Estimated by a model fitted to DFT

surrogate hybrid DFT (HSE06) gives the Se–S complex (SeGe–SGe) in Ge (germanium) an E_b ((S_Ge-Se_Ge)^•• formed from S_Ge^× + Se_Ge^••, > 0 is attractive) of 1.7 eV.

surrogate hybrid DFT (HSE06) predicts that the Ni–S complex (Ni_i–S_As) in CuAu-type InGaAs2 (ordered alloy) has an E_b (Fermi energy at the conduction band edge, > 0 is attractive) of 0.09 eV.

ML-estimated DFT (r2SCAN) gives Ti migration by the interstitial mechanism in ZnO (space group P63mc) (wurtzite, charge 0) a migration barrier of 1.01 eV.

ML-estimated hybrid DFT (HSE06) predicts that the P–Fe complex (PSi–FeSi) in alpha-quartz silicon dioxide has an E_b (neutral defects, > 0 is attractive) of 5.52 eV.

surrogate hybrid DFT (HSE06) predicts that Hf on In's site next to P on O's site in bixbyite In2O3 (space group Ia-3) has an E_b ((Hf_In-P_O)^•• formed from Hf_In^• + P_O^•, > 0 is attractive) of -0.33 eV.

ML-predicted hybrid DFT (HSE06) predicts that the La–Al complex (LaC–AlC) in diamond (carbon) has an E_b ((Al_C-La_C)′ formed from Al_C′ + La_C^×, > 0 is attractive) of 1.55 eV.

estimated hybrid DFT (HSE06) predicts that interstitial Li next to interstitial N in wurtzite GaN (space group P63mc) (remark: shallow levels aren't counted) has a transition level ε(0/+) measured from the VBM of 1.72 eV.

surrogate hybrid DFT (HSE06) gives the Si–Be complex (SiHf–BeHf) in baddeleyite-type hafnia an E_b ((Be_Hf-Si_Hf)^× formed from Be_Hf^× + Si_Hf^×, > 0 is attractive) of 1.28 eV.

surrogate hybrid DFT (HSE06) gives the Mg–Cl complex (MgW–ClS) in tungstenite (tungsten disulphide) (space group P6_3/mmc) (remark: shallow levels aren't counted) an acceptor ionization energy (−/0) of 0.22 eV.

estimated hybrid DFT (HSE06) gives the Ge–Ba complex (GeAl–BaAl) in corundum (aluminum oxide) (remark: shallow levels aren't counted) a transition level ε(+/2+) measured down from the CBM of 7.26 eV.

ML-estimated hybrid DFT (HSE06) predicts that the Lu–C complex (LuW–CSe) in 2H-tungsten diselenide (space group P6_3/mmc) (remark: shallow levels aren't counted) has an acceptor ionization energy (−/0) of 0.49 eV.

ML-DFT (r2SCAN) predicts that Sn migration by the interstitial mechanism in LiTaO3 (space group R3c) (rhombohedral, charge +4) has a migration barrier of 2.98 eV.